PrZr5Ni3B6 (#59), Zr vacancy diffusion, path: the easiest / ML-r²SCAN on a learned potential's paths / diffusion energy barrier: 2.3 eV
Y2Be2SiO7 (#71), O vacancy diffusion, ion charge: -2, path: the easiest / ML-HSE06 on a learned potential's paths / diffusion energy barrier: 0.7 eV
Cu2CdSnS4 (I-42m), Cu migration by the interstitial mechanism, charge: 1, path: the easiest / ML-r²SCAN on a learned potential's paths / diffusion energy barrier: 0.2 eV
pyrochlore Mn2Sc2O7, O vacancy diffusion, ion charge: -2, path: the easiest / ML-HSE06 on a learned potential's paths / diffusion energy barrier: 0.8 eV
CdS (#216), interstitial Cd (Cd_i) diffusion, ion charge: 2, path: the easiest / ML-r²SCAN+rVV10 on a learned potential's paths / diffusion energy barrier: 0.6 eV
FeIr2Zn2 (#139), Zn vacancy diffusion, path: the easiest / ML-r²SCAN on a learned potential's paths / diffusion energy barrier: 0.9 eV
MgMoLi2 (P-1), Mg migration by the vacancy mechanism, path: the easiest / ML-HSE06 on a learned potential's paths / diffusion energy barrier: 0.5 eV
ZrCoP (#62), interstitial Co (Co_i) diffusion, path: the easiest / ML-r²SCAN on a learned potential's paths / diffusion energy barrier: 1.7 eV
Ta2C (#164), Ta vacancy diffusion, path: the easiest / ML-r²SCAN on a learned potential's paths / diffusion energy barrier: 3.1 eV
FrY(SeO4)2 (#147), interstitial Y (Y_i) diffusion, ion charge: 2, path: the easiest / ML-r²SCAN on a learned potential's paths / diffusion energy barrier: 1.5 eV
Mg3MoN4 (Pmn21), Mg migration by the interstitial mechanism, charge: 2, path: the easiest / ML-HSE06 on a learned potential's paths / diffusion energy barrier: 0.7 eV
In (Fm-3m), In migration by the vacancy mechanism, path: the easiest / ML-r²SCAN on a learned potential's paths / diffusion energy barrier: 0.2 eV